A fitted model's guesses for known or invented materials (not calculations).

* Mg4TaN4 (Imm2), N vacancy (V_{N}) diffusion, path: the easiest: ML-r2SCAN on a learned potential's paths migration barrier 2.19 eV
* BaGe2O3 (R32), O migration by the vacancy mechanism, charge: -2, path: the easiest: ML-HSE06 on a learned potential's paths migration barrier 0.63 eV
* Ni3Cu (Pm-3m), Ni vacancy (V_{Ni}) diffusion, path: the easiest: ML-r2SCAN on a learned potential's paths migration barrier 1.07 eV
* MgZn7Se8 (F-43m), Zn vacancy (V_{Zn}) diffusion, ion charge: 2, path: the easiest: ML-HSE06 on a learned potential's paths migration barrier 1.17 eV
* SrTi4O9 (Pmmn), Ti_{i} diffusion, ion charge: 2, path: the easiest: ML-HSE06 on a learned potential's paths migration barrier 1.92 eV
* L12 VCo3, Co vacancy (Vac_{Co}) diffusion, path: the easiest: ML-r2SCAN on a learned potential's paths migration barrier 1.31 eV
* MgF2 (Fm-3m), F migration by the interstitial mechanism, charge: -1, path: the easiest: ML-r2SCAN on a learned potential's paths migration barrier 0.26 eV
* CaLa4Mo2O12 (P-1), Mo migration by the interstitial mechanism, charge: 3, path: the easiest: ML-r2SCAN+U on a learned potential's paths migration barrier 1.16 eV
* Sr3Ca9Si4O4 (I2_13), Sr_{i} diffusion, ion charge: 2, path: the easiest: ML-HSE06 on a learned potential's paths migration barrier 0.43 eV
* MnV2Te4 (C2/m), Te vacancy (Vac_{Te}) diffusion, path: the easiest: ML-r2SCAN+rVV10 on a learned potential's paths migration barrier 1.06 eV
* GeSi2N4 (Pnma), Si vacancy (V_{Si}) diffusion, ion charge: 3, path: the easiest: ML-r2SCAN on a learned potential's paths migration barrier 2.37 eV
* KGa2VO6 (C2/c), Ga vacancy (Vac_{Ga}) diffusion, ion charge: 2, path: the easiest: ML-r2SCAN on a learned potential's paths migration barrier 1.20 eV
* Tl2Ba2Cu3F12 (Pn-3), F_{i} diffusion, ion charge: 2, path: the easiest: ML-r2SCAN on a learned potential's paths migration barrier 0.36 eV
* gallium telluride (GaTe) (P6_3/mmc), Ga vacancy (V_{Ga}) diffusion, path: the easiest: ML-r2SCAN on a learned potential's paths migration barrier 0.97 eV
* CdHgS2 (R3m), Hg migration by the vacancy mechanism, charge: 2, path: the easiest: ML-HSE06 on a learned potential's paths migration barrier 0.86 eV
* ReS2O9Cl (P-1), O_{i} diffusion, ion charge: -2, path: the easiest: ML-r2SCAN on a learned potential's paths migration barrier 0.65 eV
* LiGeCrF6 (P321), Li migration by the vacancy mechanism, charge: 1, path: the easiest: ML-r2SCAN+U on a learned potential's paths migration barrier 0.60 eV
* Bi23RuO37 (P1), Bi vacancy (V_{Bi}) diffusion, ion charge: 2, path: the easiest: ML-HSE06 on a learned potential's paths migration barrier 1.39 eV
* lanthanum gallate (LaGaO3) (R-3c), La vacancy (V_{La}) diffusion, ion charge: 3, path: the easiest: ML-r2SCAN on a learned potential's paths migration barrier 3.82 eV
* fcc nickel, Ni vacancy (V_{Ni}) diffusion, path: the easiest: ML-r2SCAN on a learned potential's paths migration barrier 1.19 eV
* fcc palladium, Pd_{i} diffusion, path: the easiest: ML-r2SCAN on a learned potential's paths migration barrier 0.30 eV
* TbTiAl2V4N5 (R3m), N vacancy (Vac_{N}) diffusion, path: the easiest: ML-r2SCAN on a learned potential's paths migration barrier 2.55 eV
* NaVSi2O6 (C2/c), Na migration by the vacancy mechanism, charge: 1, path: the easiest: ML-r2SCAN+U on a learned potential's paths migration barrier 1.99 eV
* InCTe (P-6m2), Te vacancy (V_{Te}) diffusion, path: the easiest: ML-r2SCAN on a learned potential's paths migration barrier 1.44 eV
* YGa2B (P6_222), Ga vacancy (V_{Ga}) diffusion, path: the easiest: ML-r2SCAN on a learned potential's paths migration barrier 0.51 eV
* strontium lutetium oxide (SrLu2O4) (Pnma), O_{i} diffusion, ion charge: -2, path: the easiest: ML-r2SCAN on a learned potential's paths migration barrier 0.56 eV
* Sc2O(CN2)2 (C2/m), O vacancy (V_{O}) diffusion, ion charge: -2, path: the easiest: ML-r2SCAN on a learned potential's paths migration barrier 1.60 eV
* Ca3Mo2O7 (Cc), Mo vacancy (V_{Mo}) diffusion, ion charge: 2, path: the easiest: ML-r2SCAN+U on a learned potential's paths migration barrier 1.91 eV
* Ba2CrNbTe6 (C2/m), Te vacancy (V_{Te}) diffusion, ion charge: -2, path: the easiest: ML-r2SCAN on a learned potential's paths migration barrier 0.77 eV
* CdS (F-43m), Cd migration by the vacancy mechanism, charge: 2, path: the easiest: ML-r2SCAN+rVV10 on a learned potential's paths migration barrier 0.88 eV
* Co4As2RuO9 (Cmcm), Co vacancy (V_{Co}) diffusion, ion charge: 2, path: the easiest: ML-HSE06 on a learned potential's paths migration barrier 0.96 eV